tetragonal CaZnF₄(100) surface (space group I4/mcm), from the bulk band edges by ML-HSE06 => ionisation energy 10.04 eV
hexagonal Li₂CrFe₂GeB₆ (space group P-6) by ML-r²SCAN => formation enthalpy -0.18 eV/atom
monoclinic TiPd₂Pt₈ (space group C2/m) by ML-r²SCAN => plasma frequency 3.36 eV
glassy 74.2SiO₂-17.6Al₂O₃-8.2B₂O₃ (mol%) by ML-r²SCAN+rVV10 (remark: a learned potential made the glass) => modulus of elasticity 69 GPa
BeAs16PbO43 (space group P-1), (001) surface by ML-RPBE => energy of hydrogen adsorption with the revised Perdew–Burke–Ernzerhof (RPBE) functional -1.30 eV
cubic Ti₆YbSb(100) surface (space group Pm-3) by ML-r²SCAN => E_surf 1.50 J m-2
glassy Nb₃₃Zn₈As₅₉ by ML-r²SCAN+rVV10 (remark: a learned potential made the glass) => energy of formation ΔE_f -0.33 eV/atom
tetragonal GaHfNbO₆(110) surface (space group I-4) by ML-r²SCAN+rVV10 => E_surf 1.46 J m-2